Ru in dilute solid solution in Ti (P63/mmc, hexagonal) was studied in ML-DFT-r2SCAN, where its enthalpy of dissolution of the solute from its elemental form equals -0.23 eV.
Within ML-DFT-r2SCAN, a dilute La solute in Mn (I-43m) is found to have an enthalpy of dissolution of the solute from its elemental form of 1.44 eV.
Within ML-r2SCAN+rVV10, a dilute Mn solute in Bi (C2/m) is found to have an enthalpy of dissolution of the solute from its elemental form of 0.73 eV.
Se in dilute solid solution in Sn (I41/amd, tetragonal) was studied in ML-DFT-r2SCAN, where its enthalpy of dissolution of the solute from its elemental form equals -0.20 eV.